Estimates for ideal, clean interfaces

When cubic Nb3Te(110) on top of orthorhombic Cu2GeTe3(010) is calculated with estimated r2SCAN+rVV10, the work of separation is 2.69 J/m². We ran estimated r2SCAN+rVV10 on I-42d MgSiAs2(110) on P4/nmm LaSF(101) and found that its work of separation is 0.98 J/m². When cubic Ti3AlN(110) on top of tetragonal ZnGeAs2(101) is calculated with estimated r2SCAN+rVV10 (remark: this method failed a lab check: work of separation), the work of separation is 3.05 J/m². We ran estimated r2SCAN+rVV10 on cubic GaSb(110) on top of orthorhombic Y3TaO7(100) and found that its work of separation is 0.71 J/m². When cubic Au(100) on top of cubic LiGa(111) is calculated with estimated r2SCAN+rVV10, the work of separation is 2.03 J/m². We ran estimated r2SCAN+rVV10 on cubic LaZn(110) on top of trigonal Ti6O(10-10) and found that its work of separation is 2.6 J/m². When cubic SmRh(110) on top of orthorhombic CaBr2(010) is calculated with estimated r2SCAN+rVV10 (remark: this method failed a lab check: work of separation), the work of separation is 0.62 J/m². When hexagonal NbB2(0001) on top of rhombohedral Sb(0001) is calculated with estimated r2SCAN+rVV10, the work of separation is 2.07 J/m². When cubic Pt(111) on top of orthorhombic Cu2CdGeS4(010) is calculated with estimated r2SCAN+rVV10 (remark: this method failed a lab check: work of separation), the work of separation is 1.55 J/m². When Cmcm CaAg(010) on P4/nmm LaCuOSe(101) is calculated with estimated r2SCAN+rVV10 (remark: this method failed a lab check: work of separation), the work of separation is 1.36 J/m². When orthorhombic PdSi(101) on top of tetragonal Nb3B2(110) is calculated with estimated r2SCAN+rVV10, the work of separation is 3.97 J/m². When monoclinic MoO2(10-1) on top of orthorhombic BiGaO3(010) is calculated with estimated r2SCAN+rVV10 (remark: this method failed a lab check: work of separation), the work of separation is 0.59 J/m². We ran estimated r2SCAN+rVV10 on cubic Si(111) on top of cubic HgF2(111) and found that its work of separation is 2.87 J/m². We ran estimated r2SCAN+rVV10 on trigonal Zr5Te6(10-10) on top of hexagonal Ti2AlN(0001) and found that its work of separation is 2.83 J/m². When I4/mcm Nb5Si3(110) on Pm-3n Nb3Te(110) is calculated with estimated r2SCAN+rVV10, the work of separation is 4.61 J/m². When cubic TiW(100) [bcc (100)] on top of cubic Ge(100) is calculated with estimated r2SCAN+rVV10 (remark: this method failed a lab check: work of separation), the work of separation is 3.4 J/m². When hexagonal MoP(10-11) on top of tetragonal Mo3B2(201) is calculated with estimated r2SCAN+rVV10, the work of separation is 3.91 J/m². When cubic ZrMo2(100) on top of orthorhombic SrRuO3(100) is calculated with estimated r2SCAN+rVV10, the work of separation is 3.76 J/m². When the Be(0001)–B-terminated HfB2(0001) interface is calculated with estimated r2SCAN+rVV10 (remark: this method has passed no lab check, and failed one on pairs that react), the work of separation is 3.88 J/m². When orthorhombic Ni2Ge(001) on top of monoclinic MgWO4(110) is calculated with estimated r2SCAN+rVV10 (remark: this method failed a lab check: work of separation), the work of separation is 1.35 J/m². When tetragonal Zr2Si(101) on top of cubic CsF(100) is calculated with estimated r2SCAN+rVV10 (remark: this method failed a lab check: work of separation), the work of separation is 0.92 J/m². We ran estimated r2SCAN+rVV10 on Fm-3m Rh(100) on Pmc21 AlInN2(010) [wurtzite (10-10)] (remark: this method failed a lab check: work of separation) and found that its work of separation is 3 J/m². We ran estimated r2SCAN+rVV10 on tetragonal Ba2ZnN2(001) on top of orthorhombic FeAs2(101) and found that its work of separation is 1.03 J/m². We ran estimated r2SCAN+rVV10 on cubic Rh(111) on top of trigonal Zr5Te6(10-10) and found that its work of separation is 2.92 J/m². When cubic TiN(100) on top of hexagonal YbSi2(11-20) is calculated with estimated r2SCAN+rVV10, the work of separation is 1.13 J/m². When hexagonal La(0001) on top of hexagonal ScAl3C3(0001) is calculated with estimated r2SCAN+rVV10 (remark: this method failed a lab check: work of separation), the work of separation is 2.52 J/m². When cubic ErSb(100) on top of cubic ZnSe2(100) is calculated with estimated r2SCAN+rVV10 (remark: this method failed a lab check: work of separation), the work of separation is 0.98 J/m². We ran estimated r2SCAN+rVV10 on cubic TiC(100) on top of orthorhombic LaAsTe(101) (remark: this method failed a lab check: work of separation) and found that its work of separation is 0.61 J/m². We ran estimated r2SCAN+rVV10 on hexagonal Pd2Ge(10-10) on top of hexagonal Hf(10-10) and found that its work of separation is 4.2 J/m². When the La(001)–ZrN(001) interface is calculated with estimated r2SCAN+rVV10 (remark: this method has passed no lab check, and failed one on pairs that react), the work of separation is 1.87 J/m². We ran estimated r2SCAN+rVV10 on W(100) [Im-3m] on top of monoclinic MoTe2(001) and found that its work of separation is 2.15 J/m². We ran estimated r2SCAN+rVV10 on monoclinic Ga4GeO8(001) on top of tetragonal SrBr2(001) and found that its work of separation is 0.65 J/m².